4H-SiC (000-1) covered by Mo3Si
functional: ML-r²SCAN with HSE06 band edges
remark: this method failed a lab check
electron barrier: 1.44 eV

Cl4KMoO (P21/c)
functional: ML-r²SCAN+U
electron effective mass: 18.4 electron masses

(100)-oriented CuLaO4Sr surface (I4mm), from the bulk band edges
functional: ML-r2SCAN
ionization energy: 4.90 eV

a-Al2O3–crystalline Zr3HfN4 interface, with 7 O/nm² at the interface
functional: ML-r2SCAN
remark: a learned potential made the glass; this method failed a lab check
effective work function: 4.79 eV

mercuric sulfide (HgS) (P6422), substitutional Li on the Hg site
functional: ML-r²SCAN+rVV10 with HSE06 band edges
remark: further charges may be stable
transition level above valence band (0/-1): 0.43 eV

Fe5HfTa4 (P4/mmm)
functional: ML-r²SCAN, quasi-harmonic to first order
mean linear thermal expansion at 300 K by r2SCAN: 6.7 10⁻⁶/K

Ti2Ni2AlSb (I-42d), Al vacancy
functional: ML-HSE06
remark: further charges may be stable
transition level above valence band (+1/0): 0.43 eV

Sn (100) bonded to ZrO2 (101) (tetragonal zirconia structure)
functional: ML-r²SCAN+rVV10
remark: this method failed a lab check
work of separation: 0.51 J/m²

CrF6Fr2Tl (Fm-3m)
functional: ML-r²SCAN+U
predicted band gap: 4.11 eV

CdCuO5Se (P-1)
functional: ML-GW (G0W0@r²SCAN)
predicted band gap: 2.93 eV

InSe3Si (P-31m), Se-site vacancy
functional: ML-r²SCAN+rVV10 with HSE06 band edges
remark: further charges may be stable
transition level above valence band (+1/0): 0.69 eV

a-Al2O3–crystalline Ti3Ta interface
functional: ML-r2SCAN
remark: a learned potential made the glass
unrelaxed work of separation: 4.22 J/m²

CuIn5PdY2 (Cc)
functional: ML-r2SCAN
formation energy: -0.52 eV per atom

strontium aluminate (SrAl2O4) (Cmcm), Sr-on-Al antisite defect
functional: ML-r²SCAN with HSE06 band edges
remark: further charges may be stable
transition level above valence band (0/-1): 1.47 eV

Y3Ga5O12 (Ia-3d), Sn on Ga's site
functional: ML-DD-RSH-CAM
remark: further charges may be stable
transition level above valence band (+1/0): 6.26 eV

(001)-oriented Ir2Rh surface (Cmcm)
functional: ML-r2SCAN
work function: 5.44 eV